These notes report only estimates from a machine-learned model of what the named methods would give, not calculations or measurements. Some random noise has been added.

For Ge substituting for Si sitting between the BaSi film and the Si (001) surface (remark: an idealized interface), we find the ML-r²SCAN segregation energy (best interface site versus semiconductor bulk, negative values favour pile-up) to be -0.1 eV.
Within the ML-r²SCAN approximation, the relaxed work of separation (impurity left on the energetically preferred surface) for an overlayer of Al (111) on B-terminated ZrB2 (0001) with 3.3 atoms of N per square nanometre at the buried interface (remark: not checked against measurements) takes the value about 2.1 J m-2.
With ML-HSE06, the binding energy (positive if they attract) (between neutral defects) for a Cd-for-Ge substitution complexed with C at an interstitial site in zinc-blende SiGe (alloy with ordered site occupancy) is 1.7 eV.
The segregation energy (dopant energy at the best interface site minus that inside the semiconductor) that ML-r²SCAN assigns to B on a host lattice site at the interface that Si (110) forms with Ti3Pt5 (remark: an idealized interface) is -1.1 eV.
